Estimates for ideal, clean interfaces

We ran ML-r2SCAN+rVV10 on I4/mmm K2MgH4(001) on C2/m As2Te3(100) and found that its W_sep is 0.19 J/m^2.